Machine-learning estimates

According to ML-r²SCAN+U, MnTiSeO$_{6}$ (P$\bar{3}$1c) (at 300 kelvin) has a phonon thermal conductivity of the isotopically pure crystal of 6 W m-1 K-1.
According to ML-r²SCAN+rVV10, Tm8SnBi5 (I-4) has an E$_{form}$ of -0.8 eV per atom.
According to ML-DFT (r2SCAN), O and N on each other's sites in Sc$_{5}$O$_{4}$N$_{2}$ (Cmcm) (charge: 0) has a close anti-site pair energy of 0.3 eV.
At the ML-DFT (r2SCAN) level, the (103) Pt$_{8}$Ga surface (I4/mmm) shows a specific surface energy of 1.8 J/m2.
At the ML-r²SCAN0 level, Cs$_{2}$Ge$_{4}$O$_{9}$ (P2$_{1}$2$_{1}$2$_{1}$) (remark: without LO-TO splitting) shows a maximum zone-center phonon frequency (no LO-TO splitting) of 972 cm-1.
At the ML-r²SCAN+rVV10 with HSE06 band edges level, P42/mnm IrO2(100) on P-4m2 CdZnTe2(100) [zincblende (110)] (remark: this method failed a lab check) shows an n-type Schottky barrier height of 1.0 eV.
According to ML-DFT (r2SCAN), the (100) surface of PdGeSb (P213) has a specific surface energy of 0.6 J/m2.
According to ML-DFT (r2SCAN), SbScO$_{4}$ (P2$_{1}$/m) has an electronic dielectric permittivity ε$_{el}$ (r2SCAN meta-GGA) of 4.2.
At the ML model of a dielectric-dependent hybrid+SOC level, K0.5Na0.5TaO3/PbSnO3 on PbTiO3(001) (remark: this method failed a lab check) shows a valence band offset ΔE$_{v}$ (positive if lower in the second layer) of -0.7 eV.
According to ML-DFT (r2SCAN), the (103) surface of Ba10RuO11 (Immm) has an IP of 1.7 eV.
According to ML-r²SCAN on a learned potential's paths, Fe diffusing interstitially in LaFe$_{5}$ (P6/mmm) (path: the easiest) has a migration energy barrier of 0.4 eV.
According to ML-DFT (r2SCAN), amorphous Zr$_{64}$Cu$_{15}$Ni$_{10}$Ta$_{11}$ (remark: a learned potential made the glass) has a density of 7.9 g/cm3.
According to ML-HSE06+SOC, the In$_{0.9375}$Ga$_{0.0625}$P/AlAs$_{0.75}$Sb$_{0.25}$ heterojunction, pseudomorphic on InP(001) (remark: this method failed a lab check) has a valence band offset ΔE$_{v}$ (positive if lower in the second layer) of -0.3 eV.
According to ML-r²SCANh, Li$_{3}$MgBe$_{2}$H$_{6}$N$_{5}$ (R3m) has a high-frequency dielectric constant of 3.0.
At the ML-DFT (r2SCAN) level, the (201) Nb$_{5}$Ga$_{5}$Ir$_{3}$Au$_{2}$ surface (Cm) shows a workfunction of 4.4 eV.
According to ML-DFT (r2SCAN), La4At5(NAt)(NAt2) (Pmc21) has an electronic dielectric permittivity ε$_{el}$ (r2SCAN meta-GGA) of 6.3.
According to ML-DFT (PBEsol), Si$_{2}$NiBMoPd (Cmcm) has an intrinsic resistivity at 300 K of 32 μΩ-cm.
At the ML-DFT (r2SCAN) level, the (10-1) surface of ZrTeO4 (C2/c) shows an IP of 6.0 eV.
At the ML-hybrid DFT (HSE06) level, SrB$_{2}$C$_{2}$ (P4/mbm) shows a predicted band gap E$_{g}$ of 0.6 eV.
At the ML-r²SCAN with HSE06 band edges level, Ti4P3 on Si(111) (remark: this method failed a lab check) shows an n-type Schottky barrier height of 0.3 eV.
At the ML-hybrid DFT (HSE06) level, MgW9O24 (R3) shows a high-frequency dielectric constant of 6.3.
According to ML-DFT (r2SCAN), Sc$_{2}$AgGa$_{3}$ (P3m1) has a K$_{0}$ of 90 GPa.
At the ML-r²SCAN+rVV10 with HSE06 band edges level, C2/m Ga2O3(100) on P63mc CuI(10-10) shows a valence band offset ΔE$_{v}$ (positive if lower in the substrate) of -3.0 eV.
At the ML-r²SCAN+rVV10 level, amorphous Ti40Al30Nb30 oxide (remark: a learned potential made the glass) shows a density of 4.0 g/cm3.
According to ML-r²SCANh, KAg(ClO$_{3}$)$_{2}$ (C2/m) has a static dielectric constant of 6.1.
According to an ML model of a dielectric-dependent hybrid+SOC, the β-In$_{0.5}$Ga$_{1.5}$O$_{3}$/β-Al$_{0.25}$Ga$_{1.75}$O$_{3}$ heterojunction, pseudomorphic on β-Al$_{0.5}$In$_{0.5}$GaO$_{3}$(001) (remark: this method failed a lab check) has a valence band offset ΔE$_{v}$ (positive if lower in the second layer) of 0.0 eV.
At the ML-DFT (r2SCAN) level, La6Sc2O (P21/c) shows a plasma frequency of 1.6 eV.
At the ML-r²SCAN+rVV10 level, Bi(0001) on top of Li$_{2}$SiO$_{3}$(100) (remark: this method failed a lab check) shows a work of separation W$_{sep}$ of 0.2 J/m2.
According to ML-r²SCAN+rVV10, the (11$\bar{2}$0) Th$_{5}$RuBi$_{3}$ surface (P6$_{3}$/mcm) has a workfunction of 3.7 eV.
According to ML-r²SCAN+rVV10, amorphous 88.3SiO$_{2}$–11.7In$_{2}$O$_{3}$ (mol%) (remark: a learned potential made the glass) has a density of 3.0 g/cm3.
According to ML-r²SCAN+rVV10 with HSE06 band edges, Sn(100)/1L-WSi$_{2}$N$_{4}$ (remark: this method failed a lab check) has an n-type Schottky barrier height of 1.1 eV.
According to ML-DFT (r2SCAN), an amorphous SiO$_{2}$/HfO$_{2}$ stack with a layer of molybdenum oxide at a cation areal density of 10.9×10¹⁴ cm⁻² (remark: a learned potential made the glass; this method failed a lab check; the HfO2 is largely crystalline) has a V$_{t}$ shift of -0.25 V.